Machine-learning estimates, not calculations

compound; case; method; activation energy for migration [eV]
ZnSe; I on the Se site paired with a Se vacancy in the +3 charge state, zinc-blende; ML-predicted r2SCAN; 1.67